A fitted model's guesses:

Within ML-r2SCAN, BaAgZn2 (01-15) (#166) is found to have a surface energy per unit area of 0.66 J m-2.
Within ML-r2SCAN with hybrid band edges, amorphous Zr0.8Si0.2O2 on SiGe (remark: a learned potential made the glass; this method failed a lab check) is found to have a conduction-edge offset (barrier for electrons) of 1.75 eV.
Within ML-r2SCAN, La3Pt2Ga2Si4 (#71) is found to have a ħω_p of 3.17 eV.
the Ta2Se/1L MoSSe (S side down) contact was studied in ML-r2SCAN+rVV10, where its work per unit area to rigidly separate the interface equals 0.37 J m-2.
Hf5Te4 (I4/m) was studied in ML-r2SCAN (remark: without LO-TO splitting), where its ω_max(Γ) equals 181 cm^-1.
Within ML-r2SCAN+U, Mg3TiSb2(PO4)6 (#2) is found to have a formation enthalpy of -2.54 eV per atom.
Within ML-r2SCAN, CsBC3ClF9 (P213) is found to have a shear modulus of 3.81 GPa.
The (01-12) surface of Y2SrMnO6 (R-3) was studied in ML-r2SCAN+U, where its surface energy per unit area equals 1.22 J m-2.